Compound; Space group; Case; Functional; Remark; Result
Gd3Co8ScO16; Pm; -; ML-r2SCAN meta-GGA; -; ΔH_f -2.1 eV per atom
MgMnSc₄S₈; R3m, no. 160; antisite magnesium on the manganese sublattice; ML-HSE06 hybrid DFT; further charges may be stable; E(1+/0) - E_VBM 0.1 eV
Ag₂CdSnSe₃S; Cm, no. 8; substitutional chlorine on the selenium site; ML-HSE06 hybrid DFT; further charges may be stable; E(1+/0) - E_VBM 0.8 eV
HfP3Ru2O12F3; P21/c; -; ML-r2SCAN and HSE06; -; static dielectric constant 9
Mg₂NbN₃; C2/c, no. 15; substitutional carbon on the nitrogen site, in the growth that favours it most; ML-r2SCAN with HSE06 band edges; further charges may be stable; formation energy ΔE_f with the Fermi level at the center of the bandgap 1.7 eV
SiO₂/HfO₂ (amorphous, oxide dipole layer with Cs/Ti = 75/25); -; -; ML-r2SCAN meta-GGA; "a learned potential made the glass; this method failed a lab check; the HfO2 is largely crystalline"; Vth change -1.72 V
ZnCdSb₄Se₈; F4̄3m, no. 216; -; ML-r2SCAN meta-GGA; without LO-TO splitting; top zone-centre optical mode 211 cm^-1
InP/In₀.₄₃₇₅Al₀.₅₆₂₅As heterojunction, strained to Al₀.₇₅Ga₀.₂₅Sb (001); -; -; ML-HSE06 + spin-orbit coupling; this method failed a lab check; electron barrier from InP into In₀.₄₃₇₅Al₀.₅₆₂₅As 0.2 eV